Neural-network predictions for possibly hypothetical materials (not calculations):

formula, theory, remark, electron barrier [eV]
MgIn–AlN(000-1) interface, ML-r2SCAN with HSE06 band edges, this method failed a lab check, 1.83
ScGa–AlGaAs2(001) interface, ML-r2SCAN with HSE06 band edges, this method failed a lab check, 0.65
BeCu–AlN(0001) interface, ML-r2SCAN with HSE06 band edges, this method failed a lab check, 2.81
V2C–AlGaN2(10-10) interface, ML-r2SCAN with HSE06 band edges, this method failed a lab check, 1.50
TiAl2 on GaN(0001), ML-r2SCAN with HSE06 band edges, this method failed a lab check, 0.35
BaSi6–α-Ga2O3(0001) interface, ML-r2SCAN with HSE06 band edges, this method failed a lab check, 0.04
Pd2B–AlGaAs2(110) interface, ML-r2SCAN with HSE06 band edges, this method failed a lab check, 0.94
ZrRuSi–4H-SiC(000-1) interface, ML-r2SCAN with HSE06 band edges, this method failed a lab check, 1.38
YB2 on c-BN(110), ML-r2SCAN with HSE06 band edges, this method failed a lab check, 2.51
ScGa on GaAs(001), ML-r2SCAN with HSE06 band edges, this method failed a lab check, 0.41
Ni2In3–AlP(001) interface, ML-r2SCAN with HSE06 band edges, this method failed a lab check, 0.82
Sc3In–InP(001) interface, ML-r2SCAN with HSE06 band edges, this method failed a lab check, 0.09
NiGe on Ga2AsP(001), ML-r2SCAN with HSE06 band edges, this method failed a lab check, 1.11
Nb3Pb on diamond(111), ML-r2SCAN with HSE06 band edges, this method failed a lab check, 4.03
YNi–diamond(111) interface, ML-r2SCAN with HSE06 band edges, this method failed a lab check, 4.08
ZrVSi–ZnO(000-1) interface, ML-r2SCAN with HSE06 band edges, this method failed a lab check, 0.18
"Co2Si–Si(111) interface, with Mo segregated at the interface", ML-r2SCAN with HSE06 band edges, this method failed a lab check, 0.50
RhGa–Ga2AsSb(001) interface, ML-r2SCAN with HSE06 band edges, this method failed a lab check, 0.16
Be on SiGe(001), ML-r2SCAN with HSE06 band edges, this method failed a lab check, 0.66
Ni5Ga3 on AlP(001), ML-r2SCAN with HSE06 band edges, this method failed a lab check, 0.73
CuGa2–F-terminated diamond(001) interface, ML-r2SCAN with HSE06 band edges, this method failed a lab check, 1.42
"Cr–Si(110) interface, with Se segregated at the interface", ML-r2SCAN with HSE06 band edges, this method failed a lab check, 0.34
ErAu on AlN(10-10), ML-r2SCAN with HSE06 band edges, this method failed a lab check; 4f levels left out, 2.54
"Pd3Sn on Si(110), with segregated Ga", ML-r2SCAN with HSE06 band edges, this method failed a lab check, 0.61
Sn4As3–AlGaN2(000-1) interface, ML-r2SCAN with HSE06 band edges, this method failed a lab check, 2.20
MoN on BP(001), ML-r2SCAN with HSE06 band edges, this method failed a lab check, 1.15
YGa on H-terminated diamond(001), ML-r2SCAN with HSE06 band edges, this method failed a lab check, 3.46
TaB2–AlN(10-10) interface, ML-r2SCAN with HSE06 band edges, this method failed a lab check, 2.45
YIr on Ga2AsSb(001), ML-r2SCAN with HSE06 band edges, this method failed a lab check, -0.15
V3Pd–SiGe(110) interface, ML-r2SCAN with HSE06 band edges, this method failed a lab check, 0.63
Nb3Au–c-BN(110) interface, ML-r2SCAN with HSE06 band edges, this method failed a lab check, 3.00
VNi2–Si(001) interface, ML-r2SCAN with HSE06 band edges, this method failed a lab check, 0.55